Output of a DFT surrogate for real and hypothetical materials.

We ran ML-DFT (r2SCAN) on the interchange of one Ca atom and one As atom in monoclinic CaAs2O6 (space group #12) (charge: 0) and found that its energy to exchange two nearby atoms is 6.3 eV.
We ran ML-r2SCAN+rVV10 on Si6Se42S52 glass (remark: a learned potential made the glass) and found that its Young's modulus is 11 GPa.
When monolayer MoTe2 on NbS2 is calculated with ML-r2SCAN+rVV10 with HSE06 band edges (remark: this method failed a lab check), the electron barrier is 1.4 eV.
When hexagonal LiSr2SiCl (space group #194) is calculated with ML-hybrid DFT (HSE06), the estimated band gap is 0.7 eV.